{"compound": "Cr2(PO4)3", "space_group": "R-3c", "method": "ML-r²SCAN+U", "remark": "without LO-TO splitting", "highest-frequency Γ mode without LO–TO splitting [cm-1]": 1101}
{"compound": "TiHf2Sr3O9", "space_group": "I-4, #82", "method": "ML-DFT (r2SCAN)", "remark": "without LO-TO splitting", "highest-frequency Γ mode without LO–TO splitting [cm-1]": 824}
{"compound": "TaHfLa7N9", "space_group": "Fm-3m, #225", "method": "ML-DFT (r2SCAN)", "remark": "without LO-TO splitting", "highest-frequency Γ mode without LO–TO splitting [cm-1]": 570}
{"compound": "CsClO4", "space_group": "P4/nbm", "method": "ML-DFT (r2SCAN)", "remark": "without LO-TO splitting", "highest-frequency Γ mode without LO–TO splitting [cm-1]": 1148}
{"compound": "KFeSe2O8", "space_group": "P-3, #147", "method": "ML-r²SCAN+U", "remark": "without LO-TO splitting", "highest-frequency Γ mode without LO–TO splitting [cm-1]": 969}
{"compound": "AuAc3S6", "space_group": "P-1, #2", "method": "ML-DFT (r2SCAN)", "remark": "without LO-TO splitting", "highest-frequency Γ mode without LO–TO splitting [cm-1]": 338}
{"compound": "NiBi2SrSe5", "space_group": "C2/m, #12", "method": "ML-r²SCAN+rVV10", "remark": "without LO-TO splitting", "highest-frequency Γ mode without LO–TO splitting [cm-1]": 232}
{"compound": "MoRaO4", "space_group": "P2/c, #13", "method": "ML-r²SCANh", "remark": "without LO-TO splitting", "highest-frequency Γ mode without LO–TO splitting [cm-1]": 901}
{"compound": "NaCs6Sb4F21", "space_group": "P3, #143", "method": "ML-DFT (r2SCAN)", "remark": "without LO-TO splitting", "highest-frequency Γ mode without LO–TO splitting [cm-1]": 577}
{"compound": "CuPt2Ge", "space_group": "I4/mmm, #139", "method": "ML-DFT (r2SCAN)", "remark": "without LO-TO splitting", "highest-frequency Γ mode without LO–TO splitting [cm-1]": 212}
{"compound": "MnSb12O20", "space_group": "I23, #197", "method": "ML-r²SCANh", "remark": "without LO-TO splitting", "highest-frequency Γ mode without LO–TO splitting [cm-1]": 729}
{"compound": "Be2CdMgTe4", "space_group": "I41/amd, #141", "method": "ML-r²SCAN+rVV10", "remark": "without LO-TO splitting", "highest-frequency Γ mode without LO–TO splitting [cm-1]": 473}
{"compound": "CaY2O4", "space_group": "R3m, #160", "method": "ML-DFT (r2SCAN)", "remark": "without LO-TO splitting", "highest-frequency Γ mode without LO–TO splitting [cm-1]": 592}
{"compound": "FrZr2V3O12", "space_group": "Pm, #6", "method": "ML-DFT (r2SCAN)", "remark": "without LO-TO splitting", "highest-frequency Γ mode without LO–TO splitting [cm-1]": 1006}
{"compound": "Ca2Sr3K30O20", "space_group": "Cmc21, #36", "method": "ML-DFT (r2SCAN)", "remark": "without LO-TO splitting", "highest-frequency Γ mode without LO–TO splitting [cm-1]": 457}
{"compound": "Sc7BiCl12", "space_group": "R3", "method": "ML-DFT (r2SCAN)", "remark": "without LO-TO splitting", "highest-frequency Γ mode without LO–TO splitting [cm-1]": 324}